Estimates, from a fitted model

ML-estimated heat of formation [eV atom⁻¹]
Fe2.58Al0.225La0.025O4 | -1.9
MgAs | -0.59
Mo$_{6}$Ni$_{7}$ | -0.08
I4$_{1}$/amd PtSiO$_{4}$ | -1.8
NiSiO$_{3}$ | -2.4
I$_{2}$FeGa | -0.45
NaK$_{3}$O$_{2}$ | -1.3
NaMgBr3 | -1.8
CaAgPSeO6 | -2.0
Sm$_{4}$SiO$_{8}$ | -3.7
Fm$\bar{3}$m Ca$_{1.73}$Er$_{0.005}$F$_{1.27}$ | -2.7
S$_{0.1}$W$_{0.9}$C$_{1.007}$ | -0.20
Cu2MnHO5 | -1.1
R$\bar{3}$m HoBrO | -3.3
Rb2Fe3I2Cl6 | -1.3
Ga3Pt | -0.47
Tb$_{7}$Cs$_{2}$ | 0.03
Lu$_{0.6}$Gd$_{0.4}$CoO$_{2.968}$ | -2.6
ErSi$_{2}$As | -0.67
NiF$_{4}$ | -1.5
Ni$_{0.67}$S$_{0.6}$Zr$_{1.4}$ | -1.1
CsIO$_{2}$Br$_{2}$ | -1.0
NaClF4 | -1.5
KHCl$_{2}$ | -1.5
CuSi | -0.04
N7Cl5 | 0.34
AgNH$_{2}$ | 0.08
Pb3C2I14 | -0.11
Al$_{3}$CsO$_{5}$ | -3.2
HgCI$_{3}$ | 0.14
Cu$_{2.2}$Pd$_{0.989}$S$_{0.8}$N | 0.02
AgPrS$_{2}$ | -1.5